Surrogate-model predictions

1. NiB(010) (Cmcm)/ZnS(110) (F-43m): ML-predicted r2SCAN+rVV10 (remark: this method failed a lab check: work of separation) work of separation 0.9 J/m2
2. Ta3Al2C(110) (P4_132)/P2O5(100) (Pnma): ML-predicted r2SCAN+rVV10 (remark: this method failed a lab check: work of separation) work of separation 0.9 J/m2
3. R-3m RbErO2(0001) on P-3m1 MgBr2(0001): ML-predicted r2SCAN+rVV10 work of separation 0.2 J/m2
4. ZrSi2(010) (Cmcm)/BaAg5(11-21) (P6/mmm): ML-predicted r2SCAN+rVV10 work of separation 2 J/m2
5. P42/mnm RuO2(100) on F-43m CuBr(110): ML-predicted r2SCAN+rVV10 (remark: this method failed a lab check: work of separation) work of separation 0.7 J/m2
6. PtGe(001) (Pnma)/CoB(001) (Pnma): ML-predicted r2SCAN+rVV10 work of separation 3.3 J/m2
7. W(111) (Im-3m)/CoPt(100) (P4/mmm): ML-predicted r2SCAN+rVV10 work of separation 5.3 J/m2
8. Co2B(110) (I4/mcm)/TaB2(0001) (P6/mmm): ML-predicted r2SCAN+rVV10 work of separation 5.4 J/m2
9. ZrB2(10-11) (P6/mmm)/ErSb(100) (Fm-3m): ML-predicted r2SCAN+rVV10 work of separation 1.8 J/m2
10. ZrS3(001) (P2_1/m)/GeTe(110) (Fm-3m): ML-predicted r2SCAN+rVV10 work of separation 0.3 J/m2
11. F-43m InAs(100) on P63/mmc MoTe2(0001): ML-predicted r2SCAN+rVV10 work of separation 0.3 J/m2
12. Be(0001)/PbF2(111) stack: ML-predicted r2SCAN+rVV10 (remark: this method failed a lab check: a work of adhesion's change between two substrates) work of separation 0.8 J/m2
13. HoTl(111) (Pm-3m)/TaB2(0001) (P6/mmm): ML-predicted r2SCAN+rVV10 work of separation 3.5 J/m2
14. SrCO3(101) (Pnma)/PrAlO3(01-12) (R-3c): ML-predicted r2SCAN+rVV10 work of separation 1.3 J/m2
15. V3Ge(100) (Pm-3n)/NaF(100) (Fm-3m): ML-predicted r2SCAN+rVV10 (remark: this method failed a lab check: work of separation) work of separation 0.9 J/m2
16. C(100) (Fd-3m)/ZnS(100) (F-43m): ML-predicted r2SCAN+rVV10 work of separation 3 J/m2
17. TiAl(101) (P4/mmm)/ZnPdF6(0001) (R-3): ML-predicted r2SCAN+rVV10 (remark: this method failed a lab check: work of separation) work of separation 6 J/m2
18. Au(111) (Fm-3m)/NiSi2(111) (Fm-3m): ML-predicted r2SCAN+rVV10 work of separation 2.2 J/m2
19. Ni3Si(111) (Pm-3m)/In(101) (I4/mmm): ML-predicted r2SCAN+rVV10 work of separation 2.3 J/m2
20. Fm-3m Ir2P(110) on Cmc21 Bi2SiO5(100): ML-predicted r2SCAN+rVV10 (remark: this method failed a lab check: work of separation) work of separation 1.7 J/m2
21. KPrO2(10-14) (R-3m)/BaMg2P2(0001) (P-3m1): ML-predicted r2SCAN+rVV10 work of separation 0.9 J/m2
22. Ag(111) (Fm-3m)/UO3(100) (Pm-3m): ML-predicted r2SCAN+rVV10 (remark: this method failed a lab check: work of separation) work of separation 0.7 J/m2
23. Ti6Ge5(010) (Ibam)/Ba3SnO(110) (Pm-3m): ML-predicted r2SCAN+rVV10 work of separation 1.6 J/m2
24. Nb3Sn(100) (Pm-3n)/Sb(0001) (R-3m): ML-predicted r2SCAN+rVV10 work of separation 2.1 J/m2